Ti<sub>3</sub>SnC(100) slab (Pm-3m) by ML-RPBE => RPBE-calculated hydrogen adsorption energy ΔE_H* -0.62 eV
Ga<sub>7</sub>Te<sub>10</sub>(01-12) on top of magnesium tantalate (100) by ML-r2SCAN+rVV10 with HSE06 band edges => valence band offset E<sub>v</sub>(Ga<sub>7</sub>Te<sub>10</sub>) − E<sub>v</sub>(MgTa<sub>2</sub>O<sub>6</sub>) 3.49 eV
Th<sub>2</sub>B<sub>2</sub>O<sub>7</sub> (P2<sub>1</sub>/m) by ML-HSE06 hybrid DFT => high-frequency dielectric constant ε<sub>∞</sub> 3.81
CaMnO<sub>3</sub> (P2<sub>1</sub>) by ML-r2SCAN meta-GGA => high-frequency dielectric constant ε<sub>∞</sub> 6.97
Rb<sub>3</sub>(SH)S(101) slab (P2<sub>1</sub>/c) by ML-r2SCAN+rVV10 => surface energy 0.24 J/m²
FeBi<sub>2</sub>SbF<sub>12</sub> (R-3) by ML-HSE06 hybrid DFT => high-frequency dielectric constant ε<sub>∞</sub> 2.94
amorphous Zr–Hf–Al–O (19.5 at.% Zr, 9.9 at.% Hf, 4.8 at.% Al and 65.9 at.% O) by ML-r2SCAN+rVV10 (remark: a learned potential made the glass) => mass density (ρ) 6.46 g/cm³
Ga4GeSb2Se (I-42m) by ML-GGA-PBEsol => bulk modulus K 54 GPa
amorphous Ga81Ge19 oxide by ML-r2SCAN+rVV10 (remark: a learned potential made the glass) => mass density (ρ) 5.06 g/cm³
NbVCoB<sub>6</sub> (Pmma) by ML-r2SCAN, quasi-harmonic to first order => average linear CTE at room temperature (r2SCAN) 6.0 ppm/K
amorphous Hf–Y–La–O–N (30 at.% Hf, 4.8 at.% Y, 2.2 at.% La, 47.9 at.% O and 15.1 at.% N) by ML-r2SCAN+rVV10 (remark: a learned potential made the glass) => formation energy relative to the pure elements -3.25 eV per atom
YBiO<sub>3</sub> (R3c), interstitial Zn atom by an ML model of the study of a defect (r2SCAN, against HSE06's band edges) (remark: further charges may be stable) => ΔH<sub>f</sub> of the defect at E<sub>F</sub> = E<sub>VBM</sub> + E<sub>g</sub>/2 in its most favorable growth limit 2.51 eV
amorphous GeAsTeSe (atomic ratio Ge:As:Te:Se = 21:9:43:27) by ML-r2SCAN+rVV10 (remark: a learned potential made the glass) => E-modulus 18.0 GPa
Ba2HgSb2 (P-3m1), at 300 K by ML-r2SCAN+rVV10 => lattice contribution to thermal conductivity in the isotopically pure limit 1.19 W/(m·K)
Y<sub>2</sub>InRhO<sub>6</sub>(010) slab (Pmc2<sub>1</sub>) by ML-r2SCAN meta-GGA => ionisation energy 5.26 eV
CaAg<sub>2</sub>Se<sub>2</sub>(10-11) slab (P-3m1) by ML-r2SCAN meta-GGA => ionisation energy 4.84 eV
MgPtO<sub>3</sub>(11-20) slab (R3c) by ML-RPBE => RPBE-calculated sulfur adsorption energy ΔE_S* -0.50 eV
Hf<sub>3</sub>OS<sub>5</sub> (Cm), carriers: electrons by ML-HSE06 with spin-orbit coupling where it matters, over all directions => CBM effective mass 0.72 mₑ
Mg<sub>2</sub>ZrSn<sub>3</sub>I<sub>14</sub> (P1) by ML-HSE06 hybrid DFT => estimated E<sub>g</sub> 2.17 eV
amorphous GeTeS (atomic ratio Ge:Te:S = 24:59:17) by an ML model of a learned potential => mass density (ρ) 4.81 g/cm³
Al, isolated Ca solute atom by ML-r2SCAN meta-GGA => solution energy referenced to the solute's elemental chemical potential 0.26 eV
Ca<sub>6</sub>GaN<sub>5</sub> (P6<sub>3</sub>/mcm), substitutional Mg on the Ga site by ML-DD-RSH-CAM (remark: further charges may be stable) => E(0/−1) - E<sub>VBM</sub> 1.11 eV
YAg2Si2 (Pccm) by ML-r2SCAN+rVV10 => shear modulus 57 GPa
LiBe<sub>3</sub>BO<sub>5</sub> (P2<sub>1</sub>) by ML-r2SCAN meta-GGA => CBM effective mass 0.64 mₑ